BaTi/a-ZrO2, with 2 interfacial O atoms per nm² / ML-r²SCAN (remark: a learned potential made the glass) / unrelaxed work of separation 3.35 J/m^2
crystalline NbCa/a-HfO2, with 4.5 interfacial O atoms per nm² / ML-r²SCAN (remark: a learned potential made the glass) / unrelaxed work of separation 3.22 J/m^2
BiMo/a-SiO2 / ML-r²SCAN (remark: a learned potential made the glass) / unrelaxed work of separation 0.04 J/m^2
AlY/a-HfO2 / ML-r²SCAN (remark: a learned potential made the glass) / unrelaxed work of separation 3.04 J/m^2
crystalline Re3Pb/a-Al2O3, with 7 interfacial O atoms per nm² / ML-r²SCAN (remark: a learned potential made the glass) / unrelaxed work of separation 1.48 J/m^2
crystalline HfTaC2/a-HfO2 / ML-r²SCAN (remark: a learned potential made the glass) / unrelaxed work of separation 2.04 J/m^2
W3Ta on amorphous HfSiO4 / ML-r²SCAN (remark: a learned potential made the glass) / unrelaxed work of separation 2.01 J/m^2
crystalline IrMo/a-ZrO2, with 7 interfacial O atoms per nm² / ML-r²SCAN (remark: a learned potential made the glass) / unrelaxed work of separation 2.79 J/m^2
crystalline Zn3Mg/a-HfO2 / ML-r²SCAN (remark: a learned potential made the glass) / unrelaxed work of separation 1.58 J/m^2
CoPd on amorphous HfSiO4 / ML-r²SCAN (remark: a learned potential made the glass) / unrelaxed work of separation 0.77 J/m^2
crystalline Ru3Nb/a-ZrO2 / ML-r²SCAN (remark: a learned potential made the glass) / unrelaxed work of separation 2.80 J/m^2
Hf3Bi on amorphous ZrO2 with 7 O/nm² between them / ML-r²SCAN (remark: a learned potential made the glass) / unrelaxed work of separation 3.53 J/m^2
Fe3Zr on amorphous ZrO2 / ML-r²SCAN (remark: a learned potential made the glass) / unrelaxed work of separation 3.42 J/m^2
crystalline Sc3TaC4/a-Al2O3 / ML-r²SCAN (remark: a learned potential made the glass) / unrelaxed work of separation 3.70 J/m^2
MgTa/a-HfO2 / ML-r²SCAN (remark: a learned potential made the glass) / unrelaxed work of separation 1.98 J/m^2
crystalline W3MoN4/a-Al2O3, with 2 interfacial O atoms per nm² / ML-r²SCAN (remark: a learned potential made the glass) / unrelaxed work of separation 2.35 J/m^2